# Output of a DFT surrogate for possibly hypothetical materials (not simulated directly)

- As2TeSe2 [Pmn21]: ML-r²SCAN+rVV10 shifted to the HSE06 gap onset of direct absorption at 1 per μm 1.1 eV
- H₅C₃SN₃ [R3̄]: ML-r²SCAN+rVV10 shifted to the HSE06 gap onset of direct absorption at 1 per μm 4.7 eV
- NaCuPO4 [P21]: ML-r²SCAN shifted to the HSE06 gap onset of direct absorption at 1 per μm 3.9 eV
- C₂₇H₁₈Br₂ [C2]: ML-r²SCAN shifted to the HSE06 gap+SOC onset of direct absorption at 1 per μm 3.5 eV